## junction between BaHfₓTi₁₋ₓO₃ (x = 0.5) and BaₓPb₁₋ₓSnO₃ (x = 0.5), strained to SrSnO₃ (001)
an ML model of a dielectric-dependent hybrid+SOC results
remark: this method failed a lab check
VBO (BaHf₀.₅Ti₀.₅O₃ relative to Ba₀.₅Pb₀.₅SnO₃): -0.08 eV

## BiAl0.75Sc0.25O3/Sr0.5Ca0.5TiO3 on KTaO3(001)
an ML model of a dielectric-dependent hybrid+SOC results
remark: this method failed a lab check
VBO (BiAl₀.₇₅Sc₀.₂₅O₃ relative to Sr₀.₅Ca₀.₅TiO₃): 0.47 eV

## junction between BaTiO₃ and BaZrₓTi₁₋ₓO₃ (x = 0.25), strained to NdScO₃ (001)
an ML model of a dielectric-dependent hybrid+SOC results
remark: this method failed a lab check
VBO (BaTiO₃ relative to BaZr₀.₂₅Ti₀.₇₅O₃): 0.34 eV

## junction between PbHfO₃ and PbZrₓHf₁₋ₓO₃ (x = 0.5), strained to LaGaO₃ (001)
an ML model of a dielectric-dependent hybrid+SOC results
remark: this method failed a lab check
VBO (PbHfO₃ relative to PbZr₀.₅Hf₀.₅O₃): 0.07 eV

## Sr0.5Pb0.5HfO3/KTaO3 on PbHf0.25Sn0.75O3(001)
an ML model of a dielectric-dependent hybrid+SOC results
remark: this method failed a lab check
VBO (Sr₀.₅Pb₀.₅HfO₃ relative to KTaO₃): 0.72 eV

## junction between β-(AlₓGa₁₋ₓ)₂O₃ (x = 0.625) and β-Al₀.₅In₀.₂₅Ga₁.₂₅O₃, strained to β-Al₂O₃ (2̄01)
an ML model of a dielectric-dependent hybrid+SOC results
remark: this method failed a lab check
VBO (β-Al₁.₂₅Ga₀.₇₅O₃ relative to β-Al₀.₅In₀.₂₅Ga₁.₂₅O₃): -0.53 eV

## Ba0.5Pb0.5Zr0.25Ti0.75O3/Y0.5Bi0.5Al0.25Lu0.75O3 on Ba0.5Pb0.5TiO3(001)
an ML model of a dielectric-dependent hybrid+SOC results
remark: this method failed a lab check
VBO (Ba₀.₅Pb₀.₅Zr₀.₂₅Ti₀.₇₅O₃ relative to Y₀.₅Bi₀.₅Al₀.₂₅Lu₀.₇₅O₃): -0.55 eV

## β-Al1.25Ga0.75O3/β-Ga2O3 on β-Al0.25In0.25Ga1.5O3(010)
an ML model of a dielectric-dependent hybrid+SOC results
remark: this method failed a lab check
VBO (β-Al₁.₂₅Ga₀.₇₅O₃ relative to β-Ga₂O₃): -0.07 eV